Formula, Space group, Case, Functional, Remark, Result
BiTiS₂(011̄11) surface, R3̄m, -, ML-DFT-r2SCAN, -, *NH₂ adsorption energy ΔE from r2SCAN -0.20 eV
Cu₃V, Pmmn, -, "ML-r²SCAN, quasi-harmonic to first order", -, average linear CTE at room temperature (r2SCAN) 13.8 10⁻⁶/K
In0.625Al0.375P/In0.4375Ga0.5625P on GaAs(110), -, -, ML-HSE06 + SOC, this method failed a lab check, valence band step from the second layer to the first layer -0.11 eV
TlScCr₂O₈, P3̄m1, -, ML-DFT-HSE06, -, estimated E_gap 3.63 eV
"AgTaO₃/PbHf₀.₂₅Sn₀.₇₅O₃ interface, (001) orientation, at the in-plane lattice constant of SrTiO₃", -, -, an ML model of a dielectric-dependent hybrid + SOC, this method failed a lab check, conduction band step from the first layer to the second layer 0.11 eV
Sb₅As₂P₃S₁₀O₁₅(112̄0) surface, P3m1, from the bulk band edges, ML-DFT-HSE06, -, ionization energy 6.82 eV
Cs₂RbFe(ZnN)₆, P2₁/c, -, ML-DFT-r2SCAN, -, E_form -0.11 eV/atom
CaCr₂As₂(001) surface, I4/mmm, -, ML-DFT-r2SCAN, -, electron work function 2.24 eV
Ti₆TaAl₃, P2₁/m, -, ML-DFT-r2SCAN, -, bulk modulus 123 GPa
monolayer MoSSe (S side down)/NiTe₂, -, -, ML-r²SCAN+rVV10 with HSE06 band edges, this method failed a lab check, Φ_Bn 0.40 eV
HfPt₃/SiGe(100), -, -, ML-DFT-r2SCAN, -, interfacial energy σ 0.73 J m-2
RuAl₂(111)/MoSe₂(0001) stack, -, -, ML-r²SCAN+rVV10 with HSE06 band edges, -, valence band step from the substrate to the film 1.21 eV
Ibam Ba2ZnBi2(010) on P-3m1 SrZn2P2(0001), -, -, ML-r²SCAN+rVV10 with HSE06 band edges, -, valence band step from the substrate to the film 0.85 eV
Bi₂O₂Te, I4/mmm, Br substituting for O, "an ML model of the study of a defect (r²SCAN, against HSE06's band edges)", further charges may be stable, ΔE_f of the defect at midgap under optimal growth conditions for its formation 2.52 eV
Ba₆SrGe(BO₃)₆, R3̄, "interstitial Li atom, under the most favorable growth conditions for the defect", ML-r²SCAN with HSE06 band edges, further charges may be stable, E_form (E_F at midgap) 0.96 eV
Y₅Si₃/Cd₂SeTe(001), -, -, ML-r²SCAN with HSE06 band edges, this method failed a lab check, Φ_Bn -0.27 eV
WSe₂(0001) with a rhombohedral CuAlO₂(011̄2) overlayer, -, -, ML-r²SCAN+rVV10, this method failed a lab check, work of separation per unit area 0.46 J m-2
CuPd(110) deposited on O-terminated PdCoO₂(0001), -, -, ML-r²SCAN+rVV10, this method failed a lab check, interface separation energy 2.74 J m-2
hexagonal Co(0001) contact on Xe(111), -, -, ML-r²SCAN+rVV10 with HSE06 band edges, this method failed a lab check, Φ_Bn 3.21 eV
C₁₇H₁₅N₇Zn, P2/m, -, ML-r²SCAN+rVV10, -, average electron effective mass 5.3 mₑ
Ba₁₀CuB₅N₁₂(100) surface, P4₂/mnm, -, ML-DFT-r2SCAN, -, ionization energy 1.81 eV
K2Na(NH2)3, P42/m, -, ML-DFT-r2SCAN, -, optical dielectric constant 2.53
Ca₅IBr₄F₅, P4/n, -, ML-DFT-HSE06, -, optical dielectric constant 3.12
crystalline CaC on amorphous HfSiO4 with 7 O/nm² between them, -, -, ML-DFT-r2SCAN, a learned potential made the glass, rigid work of separation 2.14 J m-2
Zn2Cu4Ge2Se7S, P2/m, -, ML-DFT-r2SCAN, -, E_form -0.42 eV/atom
Ag₂HgF₆(011) surface, P2₁/c, -, ML-DFT-r2SCAN, -, surface energy per unit area 0.33 J m-2
Sr2OF2, P-3m1, (01-12) surface, ML-DFT-r2SCAN, -, ionization energy 4.45 eV
GeSiSb₂As₂, Pnma, -, ML-DFT-HSE06, -, optical dielectric constant 11.7
BaY2S4, Pnma, -, ML-DFT-HSE06, -, optical dielectric constant 5.23
InSb(110) with a Sm(0001) overlayer, -, -, ML-r²SCAN+rVV10, this method failed a lab check, work of separation per unit area 1.94 J m-2
ZnZr₆S₄, Cmcm, "neutral missing S atom, under sulfur-rich conditions", ML-DFT-r2SCAN, -, energy of formation 3.94 eV
Zn3BeSe4, I-42m, temperature: 300, ML-DFT-r2SCAN, -, "κ_L (avg., isotopically pure, 300 K, r2SCAN-BTE) 16.1 W/mK"